Estimates for ideal, clean interfaces

1. I4/mmm Y2BiO2(103) on Pm-3m MgAu(100): ML-predicted r2SCAN+rVV10 interface separation energy 1.42 J m-2
2. InTe(110)/PtSn2(110) junction: ML-predicted r2SCAN+rVV10 interface separation energy 1.05 J m-2
3. Nb5Se4(100)/MgWO4(010) junction: ML-predicted r2SCAN+rVV10 (remark: this method failed a lab check: work of separation) interface separation energy 0.2 J m-2
4. Cmcm YGe3(010) on Pm-3m Ca3SnO(110): ML-predicted r2SCAN+rVV10 (remark: this method failed a lab check: work of separation) interface separation energy 1.32 J m-2
5. NiB(010)/Sn(110) junction: ML-predicted r2SCAN+rVV10 interface separation energy 1.75 J m-2
6. RbTmO2(10-14)/CsAu(110) junction: ML-predicted r2SCAN+rVV10 interface separation energy 0.43 J m-2
7. C2/m Ni3Sn4(001) on I41/amd MoB(001): ML-predicted r2SCAN+rVV10 interface separation energy 2.75 J m-2
8. Dy(10-11)/PrHg(110) junction: ML-predicted r2SCAN+rVV10 interface separation energy 1.95 J m-2
9. NbC(100)/WC(10-10) junction: ML-predicted r2SCAN+rVV10 interface separation energy 2.65 J m-2
10. Pm-3m Pd3Sn(100) on Pna21 BiInO3(110): ML-predicted r2SCAN+rVV10 (remark: this method failed a lab check: work of separation) interface separation energy 1.04 J m-2
11. TaSi2(10-11)/InSe(0001) (P-6m2) junction: ML-predicted r2SCAN+rVV10 (remark: this method failed a lab check: work of separation) interface separation energy 0.53 J m-2
12. P63/mmc V2GaC(0001) on Fd-3m Si(110): ML-predicted r2SCAN+rVV10 (remark: this method failed a lab check: work of separation) interface separation energy 4.04 J m-2